Estimates for ideal, clean interfaces

Within surrogate r²SCAN+rVV10, hexagonal CaIn2P2 (10-10) covered by rhombohedral KDyS2 (10-14) is found to have a work of separation of 0.67 J/m².
Cmce KO(010) on F-43m GaP(110) was studied in surrogate r²SCAN+rVV10, where its work of separation equals 0.46 J/m².